ML-r2SCAN+rVV10 predicts that BaTe (100) (Fm-3m) on top of CaNb2O4 (100) (Pbcm) (remark: this method failed a lab check) has a work of separation per unit area of 0.77 J/m².
ML-r2SCAN+rVV10 gives F-43m ZnS(110) on P43212 Cu2S(102) (remark: this method failed a lab check) a work of separation per unit area of 0.63 J/m².
ML-r2SCAN+rVV10 gives AuZn (110) (Pm-3m) on top of NaYS2 (10-14) (R-3m) (remark: this method failed a lab check) a work of separation per unit area of 0.81 J/m².
ML-r2SCAN+rVV10 gives P-3m1 Ag2F(10-10) on Fm-3m TaC(100) (remark: this method failed a lab check) a work of separation per unit area of 2.02 J/m².
ML-r2SCAN+rVV10 gives Im-3m Nb(100) on P63/mmc YCuO2(10-10) (remark: this method failed a lab check) a work of separation per unit area of 2.09 J/m².
ML-r2SCAN+rVV10 gives Sr3BiN (110) (Pm-3m) on top of GaS (0001) (P63/mmc) (remark: this method failed a lab check) a work of separation per unit area of 0.43 J/m².
ML-r2SCAN+rVV10 gives P6/mmm YSi2(11-20) on P-3m1 SnSe2(0001) (remark: this method failed a lab check) a work of separation per unit area of 0.90 J/m².
ML-r2SCAN+rVV10 gives ScAlN2 (010) (Pmc21) [wurtzite (10-10)] on top of BaSrTi2O6 (110) (I4mm) [perovskite (100)] (remark: this method failed a lab check) a work of separation per unit area of 2.35 J/m².
ML-r2SCAN+rVV10 predicts that Zr2Se (010) (Pnnm) on top of HfSiO4 (101) (I41/amd) (remark: this method failed a lab check) has a work of separation per unit area of 1.77 J/m².
ML-r2SCAN+rVV10 gives BaSiO3 (001) (P212121) on top of HgCdTe2 (001) (P-4m2) [zincblende (100)] (remark: this method failed a lab check) a work of separation per unit area of 0.38 J/m².
ML-r2SCAN+rVV10 gives MoB (001) (I41/amd) on top of SiB3 (010) (Imma) (remark: this method failed a lab check) a work of separation per unit area of 3.10 J/m².
ML-r2SCAN+rVV10 predicts that Pnma Co2Si(100) on P63/mmc Nb2GaC(0001) (remark: this method failed a lab check) has a work of separation per unit area of 5.40 J/m².
ML-r2SCAN+rVV10 gives Pm-3m PrB6(111) on I-42m Ag2BaGeS4(001) (remark: this method failed a lab check) a work of separation per unit area of 0.65 J/m².
ML-r2SCAN+rVV10 gives ScS (100) (Fm-3m) on top of GaPO4 (0001) (P3121), fit 2 (remark: this method failed a lab check) a work of separation per unit area of 2.05 J/m².
ML-r2SCAN+rVV10 gives Sm2O2S (0001) (P-3m1) on top of CdS (10-10) (P63mc) (remark: this method failed a lab check) a work of separation per unit area of 0.59 J/m².
ML-r2SCAN+rVV10 predicts that R-3m PdCoO2(0001) on P6/mmm TiB2(10-12) (remark: this method failed a lab check) has a work of separation per unit area of 5.55 J/m².
ML-r2SCAN+rVV10 predicts that Bi2Ru2O7 (100) (Fd-3m) on top of Ga4S (001) (P-421c) (remark: this method failed a lab check) has a work of separation per unit area of 1.76 J/m².
ML-r2SCAN+rVV10 gives CsF (100) (Fm-3m) on top of AlInAs2 (100) (P-4m2) [zincblende (110)] (remark: this method failed a lab check) a work of separation per unit area of 0.37 J/m².
ML-r2SCAN+rVV10 gives GaSb (110) (F-43m) on top of HfN (100) (Fm-3m) (remark: this method failed a lab check) a work of separation per unit area of 1.32 J/m².
ML-r2SCAN+rVV10 predicts that Ga2AsP (100) (P-4m2) [zincblende (110)] on top of Ba2ZnBi2 (010) (Ibam) (remark: this method failed a lab check) has a work of separation per unit area of 0.64 J/m².
ML-r2SCAN+rVV10 gives CsCuO (110) (Cmcm) on top of Rb2O (111) (Fm-3m) (remark: this method failed a lab check) a work of separation per unit area of 0.40 J/m².
ML-r2SCAN+rVV10 predicts that SrTiN2 (001) (P4/nmm) on top of Zn2SnO4 (001) (Imma) [spinel (100)], fit 3 (remark: this method failed a lab check) has a work of separation per unit area of 1.91 J/m².
ML-r2SCAN+rVV10 predicts that TaN (11-20) (P-6m2) on top of BaTiF6 (10-10) (R-3m) (remark: this method failed a lab check) has a work of separation per unit area of 1.26 J/m².
ML-r2SCAN+rVV10 gives Na2Te (110) (Fm-3m) on top of BaHfN2 (001) (P4/nmm) (remark: this method failed a lab check) a work of separation per unit area of 0.43 J/m².